Surrogate-model predictions

| formula | symmetry | case | functional | remark | result |
|---|---|---|---|---|---|
| cubic Y$_{2}$O$_{3}$ | Ia$\bar{3}$ | phosphorus on the oxygen site complexed with silicon on the yttrium site | estimated HSE06 | shallow levels aren't counted | (2+/4+) charge transition level above the VBM 2.4 eV |
| zincblende SiGe | - | selenium on the germanium site complexed with interstitial sodium, an ordered alloy | estimated HSE06 | shallow levels aren't counted | (1+/2+) charge transition level above the VBM 0.2 eV |
| beta-Ga2O3 | C2/m | Al on Ga's site next to N on O's site | ML-estimated HSE06 | shallow levels aren't counted | (4+/5+) charge transition level above the VBM 0.26 eV |
| wurtzite ZnO | P63mc | Fe on Zn's site next to Zr on Zn's site | ML-HSE06 | shallow levels aren't counted | (2+/3+) charge transition level above the VBM 0.82 eV |
| ferroelectric orthorhombic HfO$_{2}$ | - | interstitial copper complexed with interstitial fluorine | ML-predicted HSE06 | shallow levels aren't counted | (4-/2-) charge transition level above the VBM 5.98 eV |
| alpha-quartz SiO$_{2}$ | - | interstitial lithium complexed with interstitial lithium | ML-HSE06 | shallow levels aren't counted | (0/2+) charge transition level above the VBM 4.97 eV |
| wurtzite GaN | P6$_{3}$mc | phosphorus on the nitrogen site complexed with selenium on the nitrogen site | ML-predicted HSE06 | shallow levels aren't counted | (1+/2+) charge transition level above the VBM 0.03 eV |
| molybdenite (MoS$_{2}$) | P6$_{3}$/mmc | indium on the molybdenum site complexed with indium on the molybdenum site | ML-HSE06 | shallow levels aren't counted | (3-/2-) charge transition level above the VBM 0.83 eV |
| diamond cubic Si | Fd$\bar{3}$m | interstitial potassium complexed with interstitial manganese | ML-predicted HSE06 | shallow levels aren't counted | (1+/2+) charge transition level above the VBM 0.68 eV |
| monoclinic ZrO$_{2}$ | P2$_{1}$/c | scandium on the zirconium site complexed with interstitial iron | estimated HSE06 | shallow levels aren't counted | (2+/3+) charge transition level above the VBM 0.22 eV |
| hexagonal La$_{2}$O$_{3}$ | P$\bar{3}$m1 | beryllium on the lanthanum site complexed with gallium on the lanthanum site | ML-HSE06 | shallow levels aren't counted | (1+/2+) charge transition level above the VBM 0.55 eV |
| alpha-quartz GeO$_{2}$ | P3$_{1}$21 | silver on the germanium site complexed with tungsten on the germanium site | ML-HSE06 | shallow levels aren't counted | (2-/1-) charge transition level above the VBM 4.53 eV |
| alpha-Al$_{2}$O$_{3}$ | R$\bar{3}$c | missing aluminum atom complexed with interstitial potassium | ML-predicted HSE06 | shallow levels aren't counted | (1+/2+) charge transition level above the VBM 0.53 eV |
| rutile (TiO$_{2}$) | - | carbon on the titanium site complexed with zinc on the titanium site | ML-HSE06 | shallow levels aren't counted | (1+/2+) charge transition level above the VBM 0.44 eV |
| cubic Sc$_{2}$O$_{3}$ | - | rhenium on the scandium site complexed with selenium on the oxygen site | ML-predicted HSE06 | shallow levels aren't counted | (2-/1-) charge transition level above the VBM 5.27 eV |
| CuAu-type InGaAs$_{2}$ | - | calcium on the gallium site complexed with zinc on the indium site, an ordered alloy | ML-estimated HSE06 | shallow levels aren't counted | (1-/0) charge transition level above the VBM 0.06 eV |
| HfZrO$_{4}$ | Pc | hafnium on the oxygen site complexed with interstitial copper, an ordered alloy | surrogate HSE06 | shallow levels aren't counted | (0/1+) charge transition level above the VBM 4.46 eV |
| 4H-SiC | P6$_{3}$mc | potassium on the carbon site complexed with interstitial hydrogen | ML-HSE06 | shallow levels aren't counted | (2+/3+) charge transition level above the VBM 0.12 eV |
| rhombohedral LaAlO$_{3}$ | R$\bar{3}$c | nickel on the lanthanum site complexed with interstitial manganese | ML-HSE06 | shallow levels aren't counted | (3+/4+) charge transition level above the VBM 0.14 eV |
| bixbyite In$_{2}$O$_{3}$ | - | potassium on the indium site complexed with interstitial hydrogen | surrogate HSE06 | shallow levels aren't counted | (1-/0) charge transition level above the VBM 0.73 eV |
| ZrSiO4 | I41/amd | La on Si's site next to O on Si's site | ML-predicted HSE06 | shallow levels aren't counted | (1-/0) charge transition level above the VBM 2.34 eV |
| B1 MgO | - | boron on the magnesium site complexed with interstitial lithium | estimated HSE06 | shallow levels aren't counted | (1-/0) charge transition level above the VBM 6.01 eV |
| w-AlN | - | missing aluminum atom complexed with interstitial potassium | estimated HSE06 | shallow levels aren't counted | (2-/1-) charge transition level above the VBM 2.28 eV |
| hafnon (HfSiO$_{4}$) | - | iron on the hafnium site complexed with yttrium on the hafnium site | surrogate HSE06 | shallow levels aren't counted | (3-/2-) charge transition level above the VBM 4.65 eV |
| cubic GaAs | - | selenium on the arsenic site complexed with interstitial copper | estimated HSE06 | shallow levels aren't counted | (0/2+) charge transition level above the VBM 0.91 eV |
| sinoite (Si$_{2}$N$_{2}$O) | - | aluminum on the silicon site complexed with nickel on the silicon site | surrogate HSE06 | shallow levels aren't counted | (1-/0) charge transition level above the VBM 1.02 eV |
| tetragonal rutile SnO$_{2}$ | - | silicon on the tin site complexed with interstitial fluorine | ML-predicted HSE06 | shallow levels aren't counted | (0/1+) charge transition level above the VBM 0.51 eV |
| CaF2 | Fm-3m | Be on Ca's site next to Mo on Ca's site | ML-estimated HSE06 | shallow levels aren't counted | (2+/3+) charge transition level above the VBM 0.55 eV |
| cubic InP | F$\bar{4}$3m | oxygen on the phosphorus site complexed with interstitial nickel | ML-predicted HSE06 | shallow levels aren't counted | (1-/0) charge transition level above the VBM 1.32 eV |
| c-BN | - | silver on the boron site complexed with interstitial nickel | ML-estimated HSE06 | shallow levels aren't counted | (2-/1-) charge transition level above the VBM 4.87 eV |
| InGaZnO$_{4}$ | P2/m | rhenium on the zinc site complexed with zinc on the indium site, an ordered alloy | estimated HSE06 | shallow levels aren't counted | (2+/3+) charge transition level above the VBM 1.27 eV |
| beta-Si$_{3}$N$_{4}$ | - | tin on the silicon site complexed with a nitrogen interstitial | ML-HSE06 | shallow levels aren't counted | (1+/2+) charge transition level above the VBM 0.39 eV |